# ML estimates for known or invented materials

crystal  symmetry  case  theory  kL (no isotope scattering) [W/m·K]
Ca12ClO3F23  P42/nmc  at 300 K  ML-r2SCAN meta-GGA  2.6
Ca8Mn4Ni9O32  P1  at 300 K  ML-r²SCAN+U  8
Ti2RuIr2Ge2  I-42d  at 300 K  ML-r2SCAN meta-GGA  14
SnCr2S8  P2/c  at 300 K  ML-r2SCAN meta-GGA  6